| crystal | method | remark | interface separation energy [J m⁻²] |
|---|---|---|---|
| Cr(110) on a Ni₂Si(210) substrate | ML-r2SCAN+rVV10 | this method failed a lab check | 4.24 |